Calculated results with some random noise added

approximate HSE06 gives N at the C position complexed with Cl at the C position in 4H-carborundum (P63mc, hexagonal) a pair binding energy (positive = bound) for Fermi level in the middle of the gap of -0.59 eV.